At the ML-DFT (r2SCAN) level, a (40-41)-oriented surface of AgSc15O24 [No. 148] shows an ionization energy of 6.27 eV.
At the ML-HSE06+SOC level, the In0.125Ga0.875As/In0.5625Ga0.4375As interface grown on InP(001) (remark: this method failed a lab check) shows a VBO (In0.125Ga0.875As − In0.5625Ga0.4375As) of 0.12 eV.
According to ML-DFT (r2SCAN), CaZr2ZnFe3Te2 [No. 71] has a Drude plasma energy ħΩ_p of 2.08 eV.
According to ML-hybrid DFT (HSE06), Ba4AuF10 [No. 166] has an ε_∞ of 2.48.
According to ML-r²SCAN+rVV10 with HSE06 band edges, the ML GaSe/PdBi2 interface (remark: this method failed a lab check) has a φ_Bn of 0.51 eV.
At the ML-DFT (r2SCAN) level, Ta9WRe3Ru2 [No. 107] shows a Drude plasma energy ħΩ_p of 4.66 eV.
At the ML-r²SCAN+rVV10 level, Pd(110) (Fm-3m)/K2O(111) (Fm-3m) (remark: this method failed a lab check) shows a work of separation of 1.02 J m⁻².
According to ML-DFT (r2SCAN), the (031) surface of Ti4O3N2 [Pmmn] has a surface energy γ of 1.34 J m⁻².
According to ML-DFT (r2SCAN), TaIr3 [Pm-3m] has an intrinsic resistivity at 300 K of 7.9 μΩ-cm.
According to ML-hybrid DFT (HSE06), the (01-1) surface of Ca7Zn8CdTe8O8 [P-1] (from the bulk band edges) has an ionization energy of 4.92 eV.
At the ML-hybrid DFT (HSE06) level, CuZnAl2SbSi2InN8 [No. 3] shows a predicted band gap E_g of 0.90 eV.
According to ML-r²SCAN+rVV10 with HSE06 band edges, nitrogen at the sulfur position (N(S)) in AgScP2S6 [No. 163] (remark: further charges may be stable) has an ε(−/0) − E_v of 0.69 eV.
According to ML-r²SCAN and r²SCAN+rVV10, Rb2Pb2PdCl8 [C2/m] has an ε_s of 11.8.
At the ML-r²SCAN+rVV10 with HSE06 band edges level, tin at the cesium position (Sn(Cs)) in Cs2K4CdP2Te [No. 166] (remark: further charges may be stable) shows an ε(0/+) − E_v of 0.85 eV.
At the ML-DFT (r2SCAN) level, Co3Sn5Ge [C2/m] shows an intrinsic resistivity at 300 K of 103 μΩ-cm.
According to ML-r²SCAN on a learned potential's paths, migration of the hafnium interstitial in ScHfN2 [No. 141] (path: the easiest) has a diffusion barrier of 1.23 eV.
At the ML-DFT (r2SCAN) level, TiPd6Ag [No. 123] shows a predicted band gap E_g of 0.00 eV.
At the ML-DFT (r2SCAN) level, the (100) surface of LiSH·H2O [C2/m] (from the bulk band edges) shows an ionization energy of 5.76 eV.
According to an ML model of a learned potential, non-crystalline Ga10Ge10Sb32Se7Te41 has a ρ of 5.69 g/cm³.
According to ML-DFT (r2SCAN), a (10-10)-oriented surface of Zr6Al2P [No. 189] has a surface energy γ of 1.89 J m⁻².
According to ML-r²SCAN+rVV10, Fm-3m Al(110) on Pna21 CdP2(110) (remark: this method failed a lab check) has a work of separation of 0.99 J m⁻².
According to ML-r²SCAN+rVV10, Im-3m Li(110) on Fm-3m Na2Se(110) (remark: this method failed a lab check) has a work of separation of 0.60 J m⁻².
At the ML-r²SCAN+rVV10 level, PaI4 [No. 141] shows a G-modulus of 11.8 GPa.
According to ML-r²SCAN+rVV10, non-crystalline K20S13Se67 (remark: a learned potential made the glass) has a ρ of 3.92 g/cm³.
According to ML-r²SCAN with HSE06's shift, amorphous Nb73Si19Ni8 oxynitride with 36% N (remark: a learned potential made the glass; this method failed a lab check) has a predicted E_g (Tauc) of 3.16 eV.
According to an ML model of a learned potential, amorphous Si80Y15Sr5 oxide has a ρ of 2.73 g/cm³.
According to ML-DFT (r2SCAN), Li2NaAlO3 [No. 67] has a hole mass of 3.02 m_e.
According to ML-DFT (r2SCAN), Th2Ta4As9SO2 [No. 166] has a formation energy from the elements of -1.15 eV per atom.
According to ML-r²SCAN+rVV10, non-crystalline Si0.77Ba0.23OxNy (N/(N+O) = 0.31) (remark: a learned potential made the glass) has a ρ of 3.44 g/cm³.
At the ML-r²SCAN+rVV10 with HSE06 band edges level, the ML MoSe2/Mo(110) interface (remark: this method failed a lab check) shows a φ_Bn of 0.76 eV.
At the ML-DFT (r2SCAN) level, MgY2N3 [No. 212] shows an intrinsic resistivity at 300 K of 78 μΩ-cm.
According to ML-r²SCAN+rVV10, Fe3Al2Si4(001) (Cmcm)/BAs(111)A (F-43m), coincidence cell 3 (remark: this method failed a lab check) has a work of separation of 2.98 J m⁻².